formula & functional & interfacial energy [J m-2] \\
\hline
ScSi on InAs(001) & ML-r2SCAN meta-GGA & -0.2 \\
TiGa$_3$/ZnSe(001) Schottky junction & ML-r2SCAN meta-GGA & 0.8 \\